Estimated by a model fitted to DFT

Formula & Space group & System & Method & Remark & Result \\
\hline
monoclinic HfO2 & - & complex of N substituting for O and a Be atom at an interstitial site & surrogate HSE06 & - & complex binding energy for total charge -1 0.27 eV \\
ZrO2 & - & Sb interstitial with charge +5, tetragonal & ML-r2SCAN & - & hopping barrier for long-range diffusion 2.83 eV \\
diamond & - & C interstitial and the Fe_i defect side by side & ML-predicted HSE06 & - & E_B (neutral) 4.52 eV \\
wurtzite GaN & - & Re on the Ga site paired with a Ga vacancy, q = -1 & estimated r2SCAN & - & migration barrier 2.83 eV \\
argutite (GeO2) & - & nearest-neighbour pair of F at a site normally held by O and Te on the O sublattice & surrogate HSE06 & shallow levels aren't counted & thermodynamic +5/+3 level above the valence band 0.22 eV \\
cubic Y2O3 & - & Li replacing an Y atom next to an extra, interstitial Na atom & estimated HSE06 & - & binding energy of the +1 complex 0.84 eV \\
zinc-blende GaAs & - & 1NN complex of interstitial Na with Nb occupying one Ga site & ML-estimated HSE06 & - & binding energy, neutral complex from neutral partners 0.22 eV \\
HfZrO4 & Pc & interstitial Be next to interstitial N, an ordered alloy & ML-HSE06 & - & binding energy (positive if they attract) (Be_i(+2) + N_i(+1) → Be_i–N_i(+3)) 0.09 eV \\
GaSb-I & - & Mg substituting for Ga adjacent to the F_i defect & ML-estimated HSE06 & - & stabilization energy of the pair in Mg_Ga(-1) + F_i(-1) → Mg_Ga–F_i(-2) 0.02 eV \\
wurtzite ZnO & P63mc & interstitial K next to interstitial Mn & surrogate HSE06 & shallow levels aren't counted & transition level above valence band (+1/0) 2.5 eV \\
diamond-cubic Ge & Fd-3m & Ga on the Ge sublattice and the Y-on-Ge substitution side by side & estimated HSE06 & - & binding energy of the neutral pair 0.1 eV \\
zinc-blende ZnTe & - & empty Zn lattice site immediately neighbouring the Al_Zn substitutional defect & ML-HSE06 & shallow levels aren't counted & ε(0/-1) − E_V 0.21 eV \\
wurtzite AlN & - & In_Al-Y_Al pair & estimated HSE06 & shallow levels aren't counted & thermodynamic charge transition level (+1/0) from the valence band 0.13 eV \\
α-Al2O3 & - & first-neighbour pair formed by N occupying one O site and one Sn atom in place of a host Al atom & estimated HSE06 & shallow levels aren't counted & +4/+2 charge-state transition energy above the VBM 0.52 eV \\
anatase TiO2 & - & Te_O substitutional defect as a nearest neighbour of Be at a site normally held by Ti & estimated HSE06 & - & pair binding energy at total charge +4 3.54 eV \\
alpha-quartz SiO2 & P3221 & Te substituting for O and an extra F atom between lattice sites side by side & ML-HSE06 & - & binding energy with pair and constituents neutral 2.44 eV \\
fcc Pt & - & Bi_Pt with a neighbouring V_Pt & estimated r2SCAN & - & rate-limiting migration barrier 1.67 eV \\
rhombohedral LaAlO3 & - & Zn_La-Cu_i pair & ML-predicted HSE06 & shallow levels aren't counted & +1/0 ionization level above the VBM 2.58 eV \\
bixbyite In2O3 & - & Cd on In's site next to Ge on In's site & ML-predicted HSE06 & shallow levels aren't counted & energy of the +1/0 transition above the valence band top 0.51 eV \\
β-Ga2O3 & - & single Y atom replacing Ga paired with the Fe_Ga substitutional defect at nearest-neighbour distance & estimated HSE06 & - & binding energy (positive if they attract) (Fermi level at mid-gap) 0.06 eV \\
WS2 & P63/mmc & interstitial Li in the +1 charge state, bulk 2H & ML-estimated r2SCAN & - & long-range migration barrier 0.65 eV \\
cubic BN & - & nearest-neighbor pair of a V_B vacancy and W at a B site & ML-estimated HSE06 & - & binding energy (positive if they attract) (between neutral defects) 6.55 eV \\
4H-SiC & P63mc & single Cu interstitial next to the Mg-on-C substitution & ML-HSE06 & - & binding energy of the pair in charge state +3 0.13 eV \\
bulk 2H-MoS2 & - & N-on-S substitution and the C_Mo substitutional defect side by side & surrogate HSE06 & shallow levels aren't counted & ε(0/-1) referenced to the valence band edge 0.3 eV \\